Neural-network predictions for materials that may not exist:

HgIn<sub>2</sub>SnP<sub>4</sub> [I-4]
functional: ML-r²SCAN
optical dielectric constant calculated with r2SCAN: 12